Values estimated by a neural network (not calculations).

[ML-r²SCAN+rVV10] orthorhombic Cs₂TlIn₃Te₄Se₃ (space group Ama2, #40): conduction-band effective mass along c = 0.5 mₑ